Estimates from a network trained on simulations for materials that may not exist (not first-principles results).

formula, functional, remark, result
PbGeO3/CaTiO3 heterostructure grown on LaAlO3(001), an ML model of a dielectric-dependent hybrid + spin-orbit coupling, this method failed a lab check, conduction-band offset (CaTiO3 minus PbGeO3) 2.16 eV
SrxPb1−xZrO3 (x = 0.5)/BaHfxSn1−xO3 (x = 0.75) heterostructure grown on LaInO3(001), an ML model of a dielectric-dependent hybrid + spin-orbit coupling, this method failed a lab check, conduction-band offset (BaHf0.75Sn0.25O3 minus Sr0.5Pb0.5ZrO3) 0.66 eV
LaGaxSc1−xO3 (x = 0.75)/SrSnO3 heterostructure grown on GdScO3(001), an ML model of a dielectric-dependent hybrid + spin-orbit coupling, this method failed a lab check, conduction-band offset (SrSnO3 minus LaGa0.75Sc0.25O3) -2.62 eV
SrxPb1−xTiO3 (x = 0.5)/PbTiO3 heterostructure grown on LaGaO3(001), an ML model of a dielectric-dependent hybrid + spin-orbit coupling, this method failed a lab check, conduction-band offset (PbTiO3 minus Sr0.5Pb0.5TiO3) -0.11 eV
β-(InxGa1−x)2O3 (x = 0.125)/β-Al1.25In0.25Ga0.5O3 heterostructure grown on β-Al0.75In0.25GaO3(−201), an ML model of a dielectric-dependent hybrid + spin-orbit coupling, this method failed a lab check, conduction-band offset (β-Al1.25In0.25Ga0.5O3 minus β-In0.25Ga1.75O3) 0.79 eV
β-Al0.5In0.25Ga1.25O3/β-(InxGa1−x)2O3 (x = 0.25) heterostructure grown on β-Al0.5Ga1.5O3(010), an ML model of a dielectric-dependent hybrid + spin-orbit coupling, this method failed a lab check, conduction-band offset (β-In0.5Ga1.5O3 minus β-Al0.5In0.25Ga1.25O3) -0.75 eV
SrxCa1−xSnO3 (x = 0.5)/CaxPb1−xSnO3 (x = 0.5) heterostructure grown on K0.5Ag0.5TaO3(001), an ML model of a dielectric-dependent hybrid + spin-orbit coupling, this method failed a lab check, conduction-band offset (Ca0.5Pb0.5SnO3 minus Sr0.5Ca0.5SnO3) 0.18 eV
PbZrxTi1−xO3 (x = 0.25)/LaxBi1−xLuO3 (x = 0.5) heterostructure grown on SrZr0.25Hf0.75O3(001), an ML model of a dielectric-dependent hybrid + spin-orbit coupling, this method failed a lab check, conduction-band offset (La0.5Bi0.5LuO3 minus PbZr0.25Ti0.75O3) 1.50 eV
β-Al0.5In0.25Ga1.25O3/β-AlxIn1−xGaO3 (x = 0.75) heterostructure grown on β-Ga2O3(010), an ML model of a dielectric-dependent hybrid + spin-orbit coupling, this method failed a lab check, conduction-band offset (β-Al0.75In0.25GaO3 minus β-Al0.5In0.25Ga1.25O3) 0.29 eV
PbZrxTi1−xO3 (x = 0.75)/KxAg1−xTaO3 (x = 0.5) heterostructure grown on La0.5Bi0.5ScO3(001), an ML model of a dielectric-dependent hybrid + spin-orbit coupling, this method failed a lab check, conduction-band offset (K0.5Ag0.5TaO3 minus PbZr0.75Ti0.25O3) -0.34 eV
Ba0.5Pb0.5HfO3/Ba0.5Pb0.5Hf0.5Ti0.5O3 on BaZr0.75Hf0.25O3(001), an ML model of a dielectric-dependent hybrid + spin-orbit coupling, this method failed a lab check, conduction-band offset (Ba0.5Pb0.5Hf0.5Ti0.5O3 minus Ba0.5Pb0.5HfO3) -0.80 eV
SrxCa1−xSnO3 (x = 0.5)/LaGaO3 heterostructure grown on BiAl0.75Ga0.25O3(001), an ML model of a dielectric-dependent hybrid + spin-orbit coupling, this method failed a lab check, conduction-band offset (LaGaO3 minus Sr0.5Ca0.5SnO3) 1.25 eV
PbTiO3/La0.5Bi0.5Al0.25Lu0.75O3 on SrTiO3(001), an ML model of a dielectric-dependent hybrid + spin-orbit coupling, this method failed a lab check, conduction-band offset (La0.5Bi0.5Al0.25Lu0.75O3 minus PbTiO3) 1.25 eV
YAlO3/PbTiO3 heterostructure grown on K0.5Na0.5NbO3(001), an ML model of a dielectric-dependent hybrid + spin-orbit coupling, this method failed a lab check, conduction-band offset (PbTiO3 minus YAlO3) -3.15 eV
Ba0.5Sr0.5Zr0.25Sn0.75O3/BaxCa1−xTiO3 (x = 0.5) heterostructure grown on KTa0.5Nb0.5O3(001), an ML model of a dielectric-dependent hybrid + spin-orbit coupling, this method failed a lab check, conduction-band offset (Ba0.5Ca0.5TiO3 minus Ba0.5Sr0.5Zr0.25Sn0.75O3) -1.18 eV
β-(AlxGa1−x)2O3 (x = 0.75)/β-AlxIn1−xGaO3 (x = 0.5) heterostructure grown on β-Ga2O3(010), an ML model of a dielectric-dependent hybrid + spin-orbit coupling, this method failed a lab check, conduction-band offset (β-Al0.5In0.5GaO3 minus β-Al1.5Ga0.5O3) -1.58 eV